C2 Cu1 F6 O6 Te2 (P-1) / ML-r2SCAN+rVV10 / gap slope with pressure -23 meV/GPa
Mn13Ga9 (C2/m) / ML-DFT-r2SCAN / states at Fermi level 0.546 per eV per atom
NiGe/AlGaN2(10-10) interface / ML-r2SCAN with HSE06 band edges (remark: this method failed a lab check) / hole barrier 2.33 eV
Fr2 H2 Se1 (C2/c) / ML-r2SCAN+rVV10 / formation energy with spin-orbit coupling -0.77 eV/atom
Ca11 O32 Y14 (C2) / ML-DFT-r2SCAN / largest clamped film e31f 0.042 C/m²
Ag2 Ga2 Se1 Te3 (C2) / ML-DFT-HSE06 / birefringence 0.038
Ta2Zn2IrPt (P-1) / ML-DFT-r2SCAN / permittivity at 633 nm (ε1) 3.8
KCsZnP2O7 (P21/c) / ML-DFT-r2SCAN / volume 16.6 Å³ per atom
Ca3 Co4 La1 Zn2 (P4/mbm) / ML-DFT-r2SCAN / colour CIELAB (L*) 79.1
Bi3Cu3P2S8 (I-42m) / ML-DFT-r2SCAN / electron polaron binding 23 meV
Hf1 Po2 (I-42d) / ML-r2SCAN+rVV10 / longitudinal sound speed 2.10 km/s
Os2NbV4C3 (I4/mmm) / ML-DFT-r2SCAN / states at Fermi level 0.562 per eV per atom
Hg2 Mg4 Rh5 (I4/mmm) / ML-DFT-r2SCAN / reflectance (550 nm) 55.6 %
Ge3 Mn1 S8 (Cmmm) / ML-DFT-HSE06 / magnetisation 0.003 T
interface of Si0.40625Ge0.5Sn0.09375 with Ge0.96875Sn0.03125 on a (001) GaAs substrate / ML-HSE06+SOC / predicted second layer's gap 0.566 eV
Cu1 I1 S2 (P21/c) / ML-r2SCAN+rVV10 / distance to the next valence band 0.006 eV
Sb2 Sr1 Zr1 (Fd-3m) / ML-DFT-r2SCAN / density 5.73 g/cm³
Co5 Ga9 Pd5 (C2/m) / ML-DFT-r2SCAN / spin polarisation at Fermi level -4 %
CaZnMo3Se8 (P63mc) / ML-r2SCAN+U / volume 23.1 Å³ per atom
C16H17NO5S (P-1) / ML-r2SCAN+SOC / conduction spin splitting coefficient α 0.0000 eV Å
C14H14ClP (P-1) / ML-r2SCAN+rVV10 shifted to the HSE06 gap / Abbe number 21.9
Ge1 Li4 (I4/m) / ML-r2SCAN+rVV10 / transverse sound speed 3.37 km/s
Cu2 Sn1 (P31m) / ML-DFT-r2SCAN / largest atomic moment 0.216 μB
Nb3CrAl2C2 (P3m1) / ML-DFT-r2SCAN / highest plasma frequency 3.74 eV